At the ML-r²SCAN level, Mo8SeS in Cm shows a bulk modulus B of 135 GPa.
At the ML-r²SCAN+rVV10 with HSE06 band edges level, monoclinic MoO2 (10-1) on top of K2Te (110), coincidence cell 3 (remark: this method failed a lab check) shows an electron Schottky barrier of 1.6 eV.
According to ML-r²SCAN+rVV10, orthorhombic Er2AuScTe5 in Cmc21 has an effective mass of electrons of 0.5 m_0.
According to ML-r²SCAN+rVV10 with HSE06 band edges, Gd3BiO3 (100) on Ag3PO4 (100) (remark: 4f levels left out) has a valence band offset (Gd3BiO3 relative to Ag3PO4) of 2.2 eV.
At the ML-HSE06 level, K4MgSeO2 in P21 shows an estimated band-gap energy of 2.9 eV.
At the ML-HSE06 level, Fr3Sb2I9 in P4/mmm shows an estimated band-gap energy of 1.4 eV.
At the ML-r²SCAN+rVV10 with HSE06 band edges level, monolayer WSe2 on TaN(110) (remark: this method failed a lab check) shows an electron Schottky barrier of 0.5 eV.
According to ML-r²SCAN+rVV10, Pm-3m SrMnO3(110) on F-43m SiC(110) (remark: this method failed a lab check) has a work of separation of 3.4 J/m^2.